Calculated results with some random noise added

{"formula": "zincite (ZnO)", "case": "N_O-Zn_i pair", "xc": "approximate HSE06", "E_C − ε(+2/+1) [eV]": 2.43}
{"formula": "α-Al2O3", "case": "N at an O site paired with a Zn atom occupying an Al site", "xc": "approximate HSE06", "remark": "N_O–Zn_Al(+4) may not be converged; the host may rearrange around N_O–Zn_Al(+3)", "ε(+4/+3) measured down from the conduction band edge [eV]": 8.18}
{"formula": "tetragonal SrTiO3", "case": "Fe_Ti substitutional defect and the O vacancy on neighbouring sites", "xc": "approximate HSE06", "remark": "sensitive to the host's soft mode; the perfect host can distort, which the reference lacks", "+2/+1 transition level relative to the CBM (downward) [eV]": 2.2}
{"formula": "bulk 2H-MoS2", "case": "C on S's site next to Nb on Mo's site", "xc": "approximate HSE06", "charge transition level (-1/-2) below the conduction band minimum [eV]": 0.02}
{"formula": "argutite (GeO2)", "case": "missing germanium atom", "xc": "approximate HSE06", "remark": "the host may rearrange around v_Ge(-1); v_Ge can rearrange into a lower defect", "transition level below conduction band (-1/-2) [eV]": 1.72}
{"formula": "4H-SiC", "case": "S substituting for C beside Mg replacing a Si atom", "xc": "approximate HSE06", "remark": "at or just beyond a band edge in HSE06", "transition level below conduction band (+2/+1) [eV]": 3.02}
{"formula": "zinc-blende InP", "sg": "F-43m", "case": "nearest-neighbour pair of the V_P defect and O occupying one P site", "xc": "approximate HSE06", "remark": "the host may rearrange around O_P–v_P(+2); the host may rearrange around O_P–v_P(0)", "depth of the +2/0 level below the CBM [eV]": 0.34}
{"formula": "monoclinic ZrO2", "sg": "P21/c", "case": "nearest-neighbor pair of an O vacancy and a Nb atom occupying a Zr site", "xc": "approximate HSE06", "ε(+2/+1) measured down from the conduction band edge [eV]": 1.68}